Values estimated by a neural network for real and hypothetical materials (not calculations)

[ML-r2SCAN+rVV10] ZrSe₃ monolayer supported on CoSi₂(111): work per unit area to rigidly separate the interface = 0.87 J/m^2
[ML-r2SCAN+rVV10] InSe monolayer supported on As(011̄2): work per unit area to rigidly separate the interface = 0.28 J/m^2
[ML-r2SCAN+rVV10] MoSi₂N₄ monolayer supported on TiC(100): work per unit area to rigidly separate the interface = 0.39 J/m^2
[ML-r2SCAN+rVV10] TiS₃ monolayer supported on Zn(0001): work per unit area to rigidly separate the interface = 0.50 J/m^2
[ML-r2SCAN+rVV10] SnS monolayer supported on NiSi₂(111): work per unit area to rigidly separate the interface = 0.92 J/m^2
[ML-r2SCAN+rVV10] PtSe₂ monolayer supported on HfTe₂: work per unit area to rigidly separate the interface = 0.25 J/m^2
[ML-r2SCAN+rVV10] monolayer antimonene on Pb(100): work per unit area to rigidly separate the interface = 0.38 J/m^2
[ML-r2SCAN+rVV10] GaTe monolayer supported on TiSe₂: work per unit area to rigidly separate the interface = 0.25 J/m^2
[ML-r2SCAN+rVV10] MoSi₂N₄ monolayer supported on Pb(100): work per unit area to rigidly separate the interface = 0.28 J/m^2
[ML-r2SCAN+rVV10] h-BN monolayer supported on NiSi₂(110): work per unit area to rigidly separate the interface = 0.32 J/m^2
[ML-r2SCAN+rVV10] Bi₂Se₃ monolayer supported on ZrSiSe: work per unit area to rigidly separate the interface = 0.29 J/m^2
[ML-r2SCAN+rVV10] monolayer ZrS3 on Ag(111): work per unit area to rigidly separate the interface = 0.69 J/m^2
[ML-r2SCAN+rVV10] GeS monolayer supported on ZrSiS: work per unit area to rigidly separate the interface = 0.32 J/m^2
[ML-r2SCAN+rVV10] SnSe₂ monolayer supported on IrO₂(110): work per unit area to rigidly separate the interface = 0.70 J/m^2
[ML-r2SCAN+rVV10] HfS₂ monolayer supported on Re(101̄0): work per unit area to rigidly separate the interface = 2.18 J/m^2
[ML-r2SCAN+rVV10] WSi₂N₄ monolayer supported on Sn(100): work per unit area to rigidly separate the interface = 0.33 J/m^2
[ML-r2SCAN+rVV10] Bi₂Se₃ monolayer supported on Cu(100): work per unit area to rigidly separate the interface = 1.52 J/m^2
[ML-r2SCAN+rVV10] WS₂ monolayer supported on Rh(110): work per unit area to rigidly separate the interface = 1.67 J/m^2
[ML-r2SCAN+rVV10] monolayer SnSe2 on Sc(10-10): work per unit area to rigidly separate the interface = 7.66 J/m^2
[ML-r2SCAN+rVV10] SnSe₂ monolayer supported on WSi₂(110): work per unit area to rigidly separate the interface = 2.58 J/m^2
[ML-r2SCAN+rVV10] monolayer ZrS3 on Ag(110): work per unit area to rigidly separate the interface = 0.76 J/m^2
[ML-r2SCAN+rVV10] α-In₂Se₃ monolayer (octahedral In down) supported on Ga(010): work per unit area to rigidly separate the interface = 1.82 J/m^2
[ML-r2SCAN+rVV10] monolayer WS2 on In(101): work per unit area to rigidly separate the interface = 0.40 J/m^2
[ML-r2SCAN+rVV10] MoSe₂ monolayer supported on Mo(110): work per unit area to rigidly separate the interface = 1.56 J/m^2
[ML-r2SCAN+rVV10] monolayer GaTe on Co(0001): work per unit area to rigidly separate the interface = 0.98 J/m^2
[ML-r2SCAN+rVV10] Bi₂Se₃ monolayer supported on TiTe₂: work per unit area to rigidly separate the interface = 0.25 J/m^2
[ML-r2SCAN+rVV10] ZrNCl monolayer supported on IrTe₂: work per unit area to rigidly separate the interface = 0.22 J/m^2
[ML-r2SCAN+rVV10] MoS₂ monolayer supported on CuZn(110): work per unit area to rigidly separate the interface = 0.66 J/m^2
[ML-r2SCAN+rVV10] Bi₂Se₃ monolayer supported on Fe(110): work per unit area to rigidly separate the interface = 3.61 J/m^2
[ML-r2SCAN+rVV10] PtTe₂ monolayer supported on HfN(100): work per unit area to rigidly separate the interface = 1.59 J/m^2
[ML-r2SCAN+rVV10] SnS₂ monolayer supported on As(011̄2): work per unit area to rigidly separate the interface = 0.33 J/m^2
[ML-r2SCAN+rVV10] MoTe₂ monolayer supported on PtTe: work per unit area to rigidly separate the interface = 0.35 J/m^2